{"formula": "K₂Am₃Zn₃Pt₃O₁₂", "sg": "P3", "xc": "ML-r2SCAN+U", "shear modulus [GPa]": 40.5}
{"formula": "RaInNbO6", "sg": "P312", "xc": "ML-r2SCAN", "shear modulus [GPa]": 26.8}
{"formula": "Rh2CrSm", "sg": "I4/mmm", "xc": "ML-r2SCAN", "plasma frequency [eV]": 2.90}
{"formula": "Li₂CaTl₂SiSn", "sg": "P3m1", "xc": "ML-r2SCAN", "formation energy [eV/atom]": -0.33}
{"formula": "amorphous Al74Si26 oxynitride with 62% N", "xc": "ML-r2SCAN with HSE06's shift", "remark": "a learned potential made the glass; this method failed a lab check", "predicted Tauc gap [eV]": 4.48}
{"formula": "Sr in Ni at 450 K", "xc": "ML-r2SCAN", "free energy of segregation to grain boundaries [eV]": -2.21}
{"formula": "Ba3SrZn2W2O12", "sg": "R3m", "case": "N on O's site, in the growth that favours it most", "xc": "ML-r2SCAN with HSE06 band edges", "remark": "further charges may be stable", "formation energy with Fermi level in mid gap [eV]": 1.88}
{"formula": "Pt₃Ni₂Au", "sg": "P4/mmm", "xc": "ML-r2SCAN", "shear modulus [GPa]": 66}
{"formula": "In15BiTe16", "sg": "Im-3m", "case": "(100) surface", "xc": "ML-r2SCAN", "surface energy [J/m2]": 0.23}
{"formula": "CsZnBAs₂O₈", "sg": "P1̄", "xc": "ML-r2SCAN", "hole mass [m_e]": 15.8}
{"formula": "glassy Si₀.₅₈Y₀.₂₁Ta₀.₂₁O₁.₀₈₅N₀.₆₁", "xc": "ML-HSE06", "remark": "a learned potential made the glass", "predicted gap with tail states [eV]": 3.71}
{"formula": "MgCdSe₂", "sg": "P3m1", "case": "F substitutional on Se, in the growth that favours it most", "xc": "ML-r2SCAN+rVV10 with HSE06 band edges", "remark": "further charges may be stable", "formation energy with Fermi level in mid gap [eV]": 1.13}